# A fitted model's guesses for real and hypothetical materials (not first-principles results)

Calculations on orthorhombic Ag<sub>2</sub>GeBr<sub>4</sub> (Fdd2) with ML-HSE yield a predicted band gap of 2.93 eV. With ML-DD-RSH-CAM, we obtain for the Sc<sub>O</sub> defect in rhombohedral ScBi<sub>3</sub>Rh<sub>4</sub>W<sub>12</sub>O<sub>48</sub> (R-3) (remark: further charges may be stable) a transition level above valence band (0/-1) of 3.96 eV. Calculations on Ir on Y's site in Y2GeO5 (P21/c) with ML-HSE (remark: further charges may be stable) yield a transition level above valence band (+1/0) of 1.57 eV. With ML-r²SCAN, we obtain for trigonal actinium magnesium osmium oxide AcMgOsO<sub>6</sub> (P312) a phonon-limited resistivity at 300 K of 113 μΩ cm. With ML-r2SCAN+rVV10, we obtain for triclinic Mg<sub>6</sub>Ga<sub>2</sub>Ge<sub>4</sub>Te<sub>11</sub>Se<sub>4</sub> (P-1) a predicted band gap of 1.01 eV. With ML-r2SCAN+rVV10 with HSE06 band edges, we obtain for the iridium (001)–silicon carbide (10−10) (4H type) interface an electron barrier of 1.91 eV. Calculations on the interface between Ru<sub>3</sub>Ag and amorphous zirconia with ML-r²SCAN (remark: a learned potential made the glass) yield a unrelaxed work of separation of 1.05 J/m². With ML-r²SCAN, we obtain for BaMg2Co2 (I4/mmm) a shear modulus of 22.7 GPa. Calculations on hexagonal iron bismuth lead sulfide Fe<sub>7</sub>Bi<sub>2</sub>Pb<sub>5</sub>S<sub>15</sub> (P6<sub>3</sub>/mmc) (temperature: 300 K) with ML-r2SCAN+rVV10 yield an isotopically pure lattice thermal conductivity of 0.74 W/(m K). Calculations on the (010) surface of orthorhombic intermetallic La<sub>2</sub>IrCuZn<sub>4</sub> (Amm2) with ML-r²SCAN yield a work function of 3.36 eV. Calculations on monoclinic intermetallic CoCu<sub>5</sub>Pd<sub>4</sub> (C2/m) with ML-r²SCAN yield a predicted band gap of 0.00 eV. With ML-r²SCAN, we obtain for monoclinic SrEuSiS<sub>4</sub> (P2<sub>1</sub>) (remark: without LO-TO splitting) a highest zone-center phonon frequency of 563 cm-1.